Machine-learning estimates, not calculations

ML-estimated HSE06 run on monoclinic HfO2, vanadium interstitial paired with a Na interstitial finished: pair binding energy for neutral defects (positive means attraction) = 1.14 eV
ML-estimated HSE06 run on alpha-Al2O3, aluminum divacancy (VAl–VAl) (remark: shallow levels aren't counted) finished: E(-5/-4) - E_VBM = 2.81 eV